At the ML-HSE06 on a learned potential's paths level, tin vacancy (V_Sn) diffusion in Cd6SnSe8 (space group No. 216) (ion charge: 2, path: the easiest) shows a migration barrier of 1.46 eV.

At the ML-r2SCAN level, the (150) surface of Y2MgZn3 (space group Cmmm) shows a work function of 3.46 eV.

According to ML-r2SCAN, a dilute Sb impurity in Zr (space group No. 194) has a heat of solution from its element of -1.50 eV.

At the ML-r2SCAN level, MgBeSi2N4 (space group No. 14) shows a static dielectric constant of 8.9.

At the ML-r2SCAN+rVV10 level, a (0001)-oriented surface of K2Au2SrBi2 (space group No. 166) shows an ionization potential of 2.18 eV.

According to ML-r2SCANh, YAgS2 (space group No. 109) has an electronic permittivity of 6.35.

According to ML-r2SCAN+rVV10, a (111)-oriented surface of CaSn2As2 (space group No. 105) has an ionization potential of 4.23 eV.

According to ML-r2SCAN+rVV10, amorphous Lu32C30N25B13 at 2.024 g/cm³ (remark: a learned potential made the glass) has a Young's modulus of 121 GPa.

According to ML-r2SCAN, paired Te-on-Se and Se-on-Te antisites in In2TeSe2 (space group No. 160) (charge: 0) has an energy to exchange two nearby atoms of -0.01 eV.

At the ML-HSE06 level, BaCdHf2O6 (space group No. 26) shows an estimated band gap of 4.64 eV.

According to ML-r2SCAN+rVV10, amorphous Zn0.76Ge0.24O0.96N0.18 (remark: a learned potential made the glass) has a formation energy of -1.41 eV/atom.

At the ML-r2SCAN level, a dilute Ru solute in Pd (space group Fm-3m) shows a heat of solution from its element of 0.49 eV.

At the ML-r2SCAN+rVV10 level, Na3(PaF6)F2 (space group No. 21) shows a hole mass of 10.4 m_e.

At the ML-r2SCAN+rVV10 level, the (11-20) surface of KCuMgTe2 (space group P3m1) shows a surface energy of 0.41 J/m2.

According to ML-HSE06, C22H26CuF6Br6O2Si (space group P-1) has an estimated band gap of 3.10 eV.

At the ML-r2SCAN level, Cd2TiO4 (space group No. 91) shows an electronic permittivity of 4.96.